Estimates, from a fitted model

Each compound, then its ML-estimated band gap [electron-volts]
V0.5P1.5O5: 2.82
SrHgGeTe4 (Ama2): 1.09
Na3AlN2: 2.13
Ba3P1.94As0.06S7: 3.32
PrZnAsS: 1.29
RbPrO2: 4.42
Ca3SBr2O5: 6.05
NiH12N1.97Br0.03O12: 3.94
GaAs0.9N0.1: 1.13
Na1.45Ag0.55CdSnS4: 2.27
Sr5Eu2MgMo3O15: 1.18
LiNi0.4Al0.1Co0.45Mg0.05O2: 1.32
InGa2CuSe2: 1.09
Al0.25In0.75N: 1.80
AlAg7Sb2Te2Se6: 1.02
K10Zn4Si4Se17: 2.96
SrI1.2Br0.8: 5.63
Co(LuO3)2: 1.50
GeNiS: 0.47
CsFe(SeO3)2: 2.68
Y2Ba2As2Pd3O15: 2.21
CuI2 (copper diiodide): 1.48
CdCl3: 4.79
La2V0.9Fe0.1CoO6: 0.43